Approximate values: calculated results with some random noise added.

Note that the approximate r2SCAN meta-GGA charge-state transition level (0/+1) referenced to the VBM for the V$_{C}$–Ga$_{Si}$ center in 4H-SiC (P6$_3$mc) is about 1.13 eV.
Note that the approximate PBE0 charge-state transition level (+1/+2) referenced to the VBM for the H$_{i}$–Mg$_{Al}$ center in rhombohedral AlLaO$_3$ (R$\bar{3}$c) is about -0.1 eV.
This section concerns the O$_{C}$–Be$_{C}$ center in cubic diamond (C), whose charge-state transition level (−1/0) referenced to the VBM in approximate r2SCAN meta-GGA is 2.0 eV.
For the charge-state transition level (0/+1) referenced to the VBM for Be$_{Al}$ in corundum (Al$_2$O$_3$), the approximate PBE0 value is 1.1 eV.
Using approximate HSE06 hybrid DFT, we find that the charge-state transition level (0/+1) referenced to the VBM for the N$_{O}$–F$_{O}$ center in rutile SnO$_2$ (P4$_2$/mnm) is 1.4 eV.
